Machine-learning estimates, not calculations

## Fe<sub>4</sub>N(100) covered by Ti<sub>5</sub>Si<sub>3</sub>(0001)
ML-r²SCAN+rVV10 results
W<sub>sep</sub>: 4.4 J/m²

## P63/mmc Ti2AlN(0001) on Pa-3 PdSb2(111)
ML-r²SCAN+rVV10 results
W<sub>sep</sub>: 3.4 J/m²

## LaBO<sub>3</sub>(100) covered by Sr<sub>2</sub>PdO<sub>3</sub>(001)
ML-r²SCAN+rVV10 results
W<sub>sep</sub>: 0.9 J/m²

## Fm-3m Rh(100) on I4/mcm V5Si3(110)
ML-r²SCAN+rVV10 results
W<sub>sep</sub>: 5.7 J/m²

## Cu<sub>2</sub>CdGeSe<sub>4</sub>(001) covered by TiAl(001)
ML-r²SCAN+rVV10 results
remark: this method failed a lab check: work of separation
W<sub>sep</sub>: 3.5 J/m²

## P-3m1 Ag2F(01-11) on I4/m Ti4O5(001)
ML-r²SCAN+rVV10 results
W<sub>sep</sub>: 2.2 J/m²

## Sn(110) covered by Ni<sub>3</sub>Sn<sub>4</sub>(20-1)
ML-r²SCAN+rVV10 results
W<sub>sep</sub>: 2 J/m²

## Sr<sub>3</sub>BiN(110) covered by Ru<sub>2</sub>Si(010)
ML-r²SCAN+rVV10 results
remark: this method failed a lab check: work of separation
W<sub>sep</sub>: 1.2 J/m²

## SrO(100) covered by Ta<sub>2</sub>AlC(0001)
ML-r²SCAN+rVV10 results
remark: this method failed a lab check: work of separation
W<sub>sep</sub>: 1.2 J/m²

## ZrB<sub>12</sub>(111) covered by Pd<sub>13</sub>Te<sub>3</sub>(111)
ML-r²SCAN+rVV10 results
W<sub>sep</sub>: 3.5 J/m²

## InGaAs<sub>2</sub>(112) [zincblende (110)] covered by YPt<sub>3</sub>(100)
ML-r²SCAN+rVV10 results
remark: this method failed a lab check: work of separation
W<sub>sep</sub>: 2.9 J/m²

## CoAl(110) covered by fcc Co(111)
ML-r²SCAN+rVV10 results
W<sub>sep</sub>: 4.3 J/m²

## Lu<sub>2</sub>WO<sub>6</sub>(100) covered by V<sub>2</sub>AlC(0001)
ML-r²SCAN+rVV10 results
remark: this method failed a lab check: work of separation
W<sub>sep</sub>: 2.1 J/m²

## rhombohedral GeTe(11-20) covered by YGa<sub>2</sub>(11-20)
ML-r²SCAN+rVV10 results
remark: this method failed a lab check: work of separation
W<sub>sep</sub>: 1.3 J/m²

## cubic TaN(100) covered by MoB<sub>2</sub>(01-12)
ML-r²SCAN+rVV10 results
W<sub>sep</sub>: 3.6 J/m²

## NbO(100) covered by FeAl<sub>3</sub>Si<sub>2</sub>(001)
ML-r²SCAN+rVV10 results
W<sub>sep</sub>: 3.7 J/m²

## Fm-3m Co2FeAl(111) on Fm-3m Ag(100)
ML-r²SCAN+rVV10 results
W<sub>sep</sub>: 2.6 J/m²

## Ti<sub>8</sub>C<sub>5</sub>(0001) covered by PrMg(111)
ML-r²SCAN+rVV10 results
W<sub>sep</sub>: 2.8 J/m²

## Pt(100) covered by NbP(001)
ML-r²SCAN+rVV10 results
W<sub>sep</sub>: 5.5 J/m²

## YCu<sub>5</sub>(10-10) covered by Mo<sub>3</sub>Si(100)
ML-r²SCAN+rVV10 results
W<sub>sep</sub>: 3.5 J/m²

## Pd<sub>7</sub>Se<sub>2</sub>(001) covered by Ni(100)
ML-r²SCAN+rVV10 results
W<sub>sep</sub>: 3.4 J/m²

## KBr(100) covered by Y<sub>2</sub>C(0001)
ML-r²SCAN+rVV10 results
remark: this method failed a lab check: work of separation
W<sub>sep</sub>: 0.4 J/m²

## Cu<sub>3</sub>Al(100) covered by tetragonal MoO<sub>2</sub>(100)
ML-r²SCAN+rVV10 results
W<sub>sep</sub>: 1.4 J/m²

## F-43m ZnTe(110) on C2/m BiS2(10-1)
ML-r²SCAN+rVV10 results
W<sub>sep</sub>: 0.4 J/m²

## Ni<sub>3</sub>Sn<sub>4</sub>(100) covered by ScPd<sub>3</sub>(110)
ML-r²SCAN+rVV10 results
W<sub>sep</sub>: 3.1 J/m²

## ZnGa<sub>2</sub>O<sub>4</sub>(110) covered by VB<sub>2</sub>(10-11)
ML-r²SCAN+rVV10 results
remark: this method failed a lab check: work of separation
W<sub>sep</sub>: 1.5 J/m²

## Fm-3m Rh(111) on I-42m Zr3GeO8(101)
ML-r²SCAN+rVV10 results
remark: this method failed a lab check: work of separation
W<sub>sep</sub>: 1.6 J/m²

## Im-3m Na(110) on P-3m1 CaMg2Bi2(10-11)
ML-r²SCAN+rVV10 results
remark: this method failed a lab check: work of separation
W<sub>sep</sub>: 0.4 J/m²

## Ti(0001) on top of RbLaS2(0001)
ML-r²SCAN+rVV10 results
remark: this method failed a lab check: work of separation
W<sub>sep</sub>: 0.3 J/m²

## Tc(10-10) covered by MgAu(111)
ML-r²SCAN+rVV10 results
W<sub>sep</sub>: 2.9 J/m²

## LaMg(110) covered by Cu(110)
ML-r²SCAN+rVV10 results
W<sub>sep</sub>: 2.7 J/m²

## NbAs(001) covered by Na(111)
ML-r²SCAN+rVV10 results
W<sub>sep</sub>: 1.4 J/m²